Predictions of a model fitted to DFT for real and hypothetical materials (not calculations)

We ran ML-RPBE on ScNb₅Sn₂C₃(001) surface (space group Amm2, No. 38) and found that its adsorption energy of atomic hydrogen at the GGA-RPBE level is -0.3 eV.